Machine-learning estimates for materials that may not exist (not first-principles results)

1. Sr4Zr2O9 (space group P321), neutral O vacancy, O-rich: ML-DFT-r2SCAN defect formation energy 1.30 eV
2. K₁₂BaY₁₃SbS₂₅ (space group P1, #1), neutral S vacancy defect (Vac_S), S-rich regime: ML-DFT-r2SCAN defect formation energy 5.13 eV
3. Ir₃Bi₂S₂ (space group C2/m, #12), neutral Ir vacancy defect (Vac_Ir), Ir-rich regime: ML-r²SCAN+rVV10 defect formation energy 0.32 eV
4. RaGe₂O₆ (space group P3̄1m, #162), neutral O vacancy defect (Vac_O), O-rich regime: ML-DFT-r2SCAN defect formation energy 1.54 eV